Approximate values from a learned model for known or invented materials (not calculations):

an ML model of a dielectric-dependent hybrid with spin–orbit coupling run on PbSnO3/K0.5Na0.5SbO3 on LSAT(001) (remark: this method failed a lab check) finished: hole barrier from the first layer into the second = 1.35 eV
an ML model of a dielectric-dependent hybrid with spin–orbit coupling run on PbTi0.25Hf0.75O3/LaScO3 heterojunction grown on PbHf0.75Ti0.25O3(001) (remark: this method failed a lab check) finished: hole barrier from the first layer into the second = 0.87 eV
an ML model of a dielectric-dependent hybrid with spin–orbit coupling run on β-AlGaO3/β-In0.5Al1.5O3 heterojunction grown on β-Al1.5In0.25Ga0.25O3(010) (remark: this method failed a lab check) finished: hole barrier from the first layer into the second = 0.22 eV
an ML model of a dielectric-dependent hybrid with spin–orbit coupling run on Bi0.5La0.5InO3/SrHfO3 heterojunction grown on BaTiO3(001) (remark: this method failed a lab check) finished: hole barrier from the first layer into the second = 1.21 eV
an ML model of a dielectric-dependent hybrid with spin–orbit coupling run on YInO3/LaScO3 heterojunction grown on SrTiO3(001) (remark: this method failed a lab check) finished: hole barrier from the first layer into the second = 0.17 eV
an ML model of a dielectric-dependent hybrid with spin–orbit coupling run on AgNbO3/BiScO3 heterojunction grown on PrScO3(001) (remark: this method failed a lab check) finished: hole barrier from the first layer into the second = 0.09 eV
an ML model of a dielectric-dependent hybrid with spin–orbit coupling run on β-Al1.25In0.25Ga0.5O3/β-In0.5Al1.5O3 heterojunction grown on β-Ga2O3(010) (remark: this method failed a lab check) finished: hole barrier from the first layer into the second = 0.09 eV
an ML model of a dielectric-dependent hybrid with spin–orbit coupling run on LaScO3/KSb0.25Ta0.75O3 heterojunction grown on KTaO3(001) (remark: this method failed a lab check) finished: hole barrier from the first layer into the second = 0.31 eV